Estimated by a model fitted to DFT

Calculations on monoclinic MoO2(010) on a PaAs(100) substrate with ML-r²SCAN+rVV10 yield an ideal work of separation of 2.27 J/m².
Calculations on Cd(0001) on top of BeAl2O4(101) with ML-r²SCAN+rVV10 (remark: this method failed a lab check: a work of adhesion's change between two substrates) yield an ideal work of separation of 0.66 J/m².
With ML-r²SCAN+rVV10, we obtain for HfSi(110) on a Pd3B(001) substrate an ideal work of separation of 3.48 J/m².
With ML-r²SCAN+rVV10, we obtain for Zn(10-10) on a PbSb2O6(11-20) substrate (remark: this method failed a lab check: work of separation) an ideal work of separation of 1.42 J/m².
Calculations on Cr3Si(110) on a CoPt(101) substrate with ML-r²SCAN+rVV10 yield an ideal work of separation of 4.55 J/m².
With ML-r²SCAN+rVV10, we obtain for PdTe(10-10) on a ZnSnP2(110) substrate (remark: this method failed a lab check: work of separation) an ideal work of separation of 1.07 J/m².
With ML-r²SCAN+rVV10, we obtain for V3Si(110) on a RbAu(110) substrate (remark: this method failed a lab check: work of separation) an ideal work of separation of 1.64 J/m².
Calculations on Hf(0001) on top of rutile-type TiO2(110) with ML-r²SCAN+rVV10 (remark: this method failed a lab check: a work of adhesion's change between two substrates) yield an ideal work of separation of 3.16 J/m².
Calculations on Cmcm ZrSi(111) on P63mc GaN(10-10) with ML-r²SCAN+rVV10 (remark: this method failed a lab check: work of separation) yield an ideal work of separation of 2.09 J/m².
With ML-r²SCAN+rVV10, we obtain for NiAs(10-10) on an YH2(110) substrate an ideal work of separation of 2.56 J/m².
Calculations on R-3c LaCuO3(11-20) on Pm-3m HfIr3(110) with ML-r²SCAN+rVV10 yield an ideal work of separation of 4.11 J/m².
Calculations on Pt2B(0001) on a CaSe(100) substrate with ML-r²SCAN+rVV10 (remark: this method failed a lab check: work of separation) yield an ideal work of separation of 1.28 J/m².